Rough figures, taken from calculations and perturbed at random

crystal; system; functional; association energy for Ti_Hf(0) + H_i(+1) → Ti_Hf–H_i(+1) [eV]
m-HfO2; H at an interstitial site next to a single Ti atom replacing Hf; approximate HSE06; -0.24